Estimates from a network trained on simulations for possibly hypothetical materials (not first-principles results).

Compound  Symmetry  Functional  Formation energy [eV atom⁻¹]
AlNS2Cl6  No. 11  ML-r2SCAN+rVV10  -0.82
Pd2La2Si  No. 15  ML-r2SCAN  -0.88